Estimates for ideal, clean interfaces

1. Pm-3m FeNi3(100)/I4/mmm strontium peroxide (001) interface: surrogate r²SCAN+rVV10 (remark: this method failed a lab check: work of separation) work of separation 4.04 J/m^2